Formula  Space group  Theory  Result
Hf6PdIn2  P-62m  ML-r2SCAN  plasma frequency ω$_p$ 3.7 eV
Ca2Zn2In5Ge2Au  C2/m  ML-r2SCAN  plasma frequency ω$_p$ 4.3 eV
tetragonal MnAg$_2$Au$_5$  I4/mmm  ML-r2SCAN  plasma frequency ω$_p$ 6.0 eV
tetragonal Al$_3$V$_{12}$CoNi$_2$Rh  I4/mmm  ML-r2SCAN  plasma frequency ω$_p$ 2.4 eV
LiCuSb  P63mc  ML-r²SCAN, from the Fermi surface  mean plasma energy ħω_p 5.6 eV
cubic EuPdIn$_4$  Fm$\bar{3}$m  ML-r2SCAN  plasma frequency ω$_p$ 4.0 eV
rhombohedral EuMgF$_6$  R$\bar{3}$m  ML-r2SCAN  plasma frequency ω$_p$ 1.0 eV
monoclinic TlCu$_2$O$_2$(SO$_4$)$_2$  C2/m  ML-r2SCAN  plasma frequency ω$_p$ 0.6 eV
tetragonal Sc$_2$ZrSb  P4/mmm  ML-r2SCAN  plasma frequency ω$_p$ 3.5 eV
tetragonal Sr$_3$Fe$_2$LuO$_9$  P4/mmm  ML-r²SCAN+U  plasma frequency ω$_p$ 2.5 eV
Fe2NiSi  P4/nmm  ML-r2SCAN  plasma frequency ω$_p$ 4.8 eV
BaRhAg  I-4m2  ML-r2SCAN  plasma frequency ω$_p$ 2.5 eV
cubic MoCoNiAg  F$\bar{4}$3m  ML-r2SCAN  plasma frequency ω$_p$ 3.2 eV
orthorhombic BaGa$_2$Ge$_2$  Pnma  ML-r2SCAN  plasma frequency ω$_p$ 1.4 eV
tetragonal Er$_3$Ga$_2$  I4/mcm  ML-r2SCAN  plasma frequency ω$_p$ 1.9 eV
monoclinic Zr$_5$TiSe$_6$  C2/m  ML-r2SCAN  plasma frequency ω$_p$ 3.5 eV
orthorhombic VFe$_2$Zn$_3$  Cmmm  ML-r2SCAN  plasma frequency ω$_p$ 3.3 eV
trigonal Ta$_4$Zn  P321  ML-r2SCAN  plasma frequency ω$_p$ 3.5 eV
LaY3ZrIn8Bi3  Fmm2  ML-r2SCAN  plasma frequency ω$_p$ 3.6 eV
LaCaAg3  I4mm  ML-r2SCAN  plasma frequency ω$_p$ 3.5 eV
LaTiAu6  I4mm  ML-r2SCAN  plasma frequency ω$_p$ 3.4 eV
Ti13Te24  P-1  ML-r²SCAN+rVV10  plasma frequency ω$_p$ 1.4 eV
orthorhombic Ba$_{15}$Sc$_{15}$Ga$_6$O$_{20}$  Imma  ML-r2SCAN  plasma frequency ω$_p$ 1.2 eV
monoclinic Ba$_3$Zn$_2$Pt$_2$  C2/m  ML-r2SCAN  plasma frequency ω$_p$ 2.8 eV